Q: What does ML-r2SCAN meta-GGA give for Pt9AuBi2 (P-62m)?
A: The intraband plasma frequency is 3.15 eV.

Q: What does ML-r2SCAN, from the Fermi surface give for RhNb2H6 (Pm)?
A: The average unscreened plasma frequency is 3.44 eV.

Q: What does ML-r2SCAN meta-GGA give for La2TbCoGe8 (Cmcm)?
A: The intraband plasma frequency is 3.39 eV.

Task: estimate the ML-r2SCAN meta-GGA result for LiY3Ti2NiSb3 (R3m).
Answer: intraband plasma frequency 1.43 eV

Task: estimate the ML-r2SCAN meta-GGA result for Au2NbIn (Fm-3m).
Answer: intraband plasma frequency 4.86 eV

Task: estimate the ML-r2SCAN meta-GGA result for BaSrAg6Ge8Au6 (I-4m2).
Answer: intraband plasma frequency 3.62 eV

Q: What does ML-r2SCAN+U give for KBiO3 (Pm-3m)?
A: The intraband plasma frequency is 2.17 eV.

Q: What does ML-r2SCAN meta-GGA give for ThPd2 (I4/mmm)?
A: The intraband plasma frequency is 4.57 eV.

Q: What does ML-r2SCAN meta-GGA give for MnPtCu2 (I4/mmm)?
A: The intraband plasma frequency is 5.17 eV.

Task: estimate the ML-r2SCAN meta-GGA result for ScCrMn4 (Pca21).
Answer: intraband plasma frequency 1.42 eV

Task: estimate the ML-r2SCAN meta-GGA result for Y3Ga4Zn4 (Immm).
Answer: intraband plasma frequency 3.80 eV

Task: estimate the ML-r2SCAN meta-GGA result for CuRh3O6 (Cmmm).
Answer: unscreened plasma frequency ωp from the r²SCAN functional 2.10 eV

Q: What does ML-r2SCAN meta-GGA give for ZrNi14Al (P4/mmm)?
A: The intraband plasma frequency is 3.16 eV.

Task: estimate the ML model of the bands' velocities (r2SCAN, with PBEsol's spin-orbit correction) result for MgIrIn2 (Cmcm).
Answer: unscreened plasma frequency ωp from the r²SCAN functional 4.60 eV

Q: What does ML-r2SCAN meta-GGA give for Cu6ZnSn (P-6m2)?
A: The intraband plasma frequency is 7.27 eV.

Task: estimate the ML-r2SCAN meta-GGA result for Ba3LuCu6Bi2Au (F-43m).
Answer: intraband plasma frequency 2.16 eV

Q: What does ML-r2SCAN meta-GGA give for Ba3Pd4As4 (Immm)?
A: The intraband plasma frequency is 3.06 eV.

Task: estimate the ML-r2SCAN meta-GGA result for NbCrCo2 (P4/mmm).
Answer: intraband plasma frequency 3.95 eV

Task: estimate the ML-r2SCAN meta-GGA result for ScMnCoP2 (I-4m2).
Answer: unscreened plasma frequency ωp from the r²SCAN functional 3.69 eV

Task: estimate the ML-r2SCAN meta-GGA result for Cr3GaSc2 (P63/mmc).
Answer: intraband plasma frequency 1.99 eV

Task: estimate the ML-r2SCAN meta-GGA result for BaPt5Si2 (Immm).
Answer: intraband plasma frequency 3.97 eV

Task: estimate the ML-r2SCAN meta-GGA result for LuFe4Ge2 (Pnnm).
Answer: intraband plasma frequency 3.13 eV

Task: estimate the ML-r2SCAN meta-GGA result for ZrSnGe (P4/nmm).
Answer: intraband plasma frequency 4.38 eV

Q: What does ML-r2SCAN meta-GGA give for InCuGe (P63/mmc)?
A: The intraband plasma frequency is 7.61 eV.